Output of a DFT surrogate for known or invented materials (not simulated directly).

| Crystal | Space group | Functional | Remark | Estimated band gap [eV] |
|---|---|---|---|---|
| P5Pt | P21/m, monoclinic | ML-HSE | - | 0.0 |
| Br6InPa | C2/m, monoclinic | ML-HSE | - | 2.2 |
| Mn3O8Pa | P1, triclinic | ML-HSE | - | 2.0 |
| RbLiPdS3 | Cmcm | ML-HSE | - | 1.1 |
| AgF5RbSb | Cmcm, orthorhombic | ML-HSE | - | 4.5 |
| F2O2Zn2 | P63/mmc, hexagonal | ML-HSE | - | 3.6 |
| Bi11H30C11N10O4 | P321 | ML-HSE | - | 0.3 |
| F6Na2U | P-3, trigonal | ML-HSE | - | 3.6 |
| BiCrLaO6 | Cc, monoclinic | ML-HSE | - | 2.6 |
| Ir8RuSi3Zr9 | Pmmn, orthorhombic | ML-HSE | - | 0.0 |
| CuTh2N3 | Imm2 | ML-HSE | - | 1.0 |
| Hg3CrO2F6 | C2/m | ML-HSE | - | 2.6 |
| C13H14Cl2CoN2 | P21/m, monoclinic | ML-HSE | - | 3.8 |
| Ag5Br2Cl4Li | P213, cubic | ML-HSE | - | 2.7 |
| AgBi2Se6SiTh5 | P-4m2, tetragonal | ML-HSE | - | 0.0 |
| GeIn2Te4 | P-3, trigonal | ML-DD-RSH-CAM with spin-orbit coupling | - | 0.9 |
| Ca6O8Ti | Fm-3m, cubic | ML-HSE | - | 5.2 |
| AcB3O9Ra3 | R-3, rhombohedral | ML-HSE | - | 5.4 |
| Cu2MgS4Zn | Pmn21, orthorhombic | ML-HSE06+D3 | - | 0.0 |
| Ce9AlCu6ClO11 | P3m1 | ML-HSE | - | 0.0 |
| Rh3BO6 | Pnma | ML-HSE | - | 2.4 |
| strontium aluminate | C2, monoclinic | ML-HSE | - | 5.9 |
| ordered In2Te1.5S1.5 | P3m1, trigonal | ML-HSE | - | 0.8 |
| RuP2 | Pnnm | ML-HSE | - | 1.1 |
| Ba4InRu8Sn7 | P4/mmm, tetragonal | ML-HSE | - | 0.0 |
| ErCrH4C6NO6 | P-4, tetragonal | ML-HSE | 4f levels left out | 3.9 |
| lead(II) fluoride | P63/mmc, hexagonal | ML-HSE06+D3 | - | 5.1 |
| ZrIrAs | F-43m | ML-HSE | - | 1.0 |
| IrPTe | Pbca, orthorhombic | ML-HSE | - | 1.5 |
| AsCd4NbO9 | P3c1, trigonal | ML-HSE | - | 2.8 |
| Cd2HfO4 | C2/m | ML-HSE | - | 3.2 |
| Ge3NiTi4 | P21/m, monoclinic | ML-HSE | - | 0.0 |